Crystal, Space group, Method, Predicted band gap with spin-orbit coupling [eV]
Rb6Sc4Bi2Te3O22, C2, ML-HSE, 3.7
SrAgInSn2, I-4m2, ML-r²SCAN, 0.0
Ag15Ir15Pt2S32, "Pbam, no. 55", ML-r²SCAN, 0.3
AgAl8Au3Rb2, "C2/c, no. 15", ML-r²SCAN+rVV10, 0.0
AsBa2NiSb, "P2_1/m, no. 11", ML-r²SCAN+rVV10, 0.0
LiBa2Mg2Al5N8, P42/m, ML-HSE, 3.5
ordered AsInTe0.5Se1.5, "C2, no. 5", ML-GW (G0W0 from r²SCAN), 1.5
Bi2Li6O7, "P2_1/c, no. 14", ML-r²SCAN, 1.2
Cd2O5Te, "C2/c, no. 15", ML-HSE06+D3, 2.4
Se3SnSr, "P2_1/c, no. 14", ML-HSE, 1.8
Ca5Si2Te2, "P-3, no. 147", ML-r²SCAN+rVV10, 1.1
AsBa2GaO6, "R-3m, no. 166", ML-HSE, 3.5
CdMg4Sb12, "Im-3, no. 204", ML-r²SCAN+rVV10, 0.0
Cs3Ce2Sn2Pb4Br23, C2/m, ML-HSE, 2.8
MnTl2WO8, P2/m, ML-r²SCAN+U, 0.9
GaIn25O39, "P1, no. 1", ML-HSE, 2.6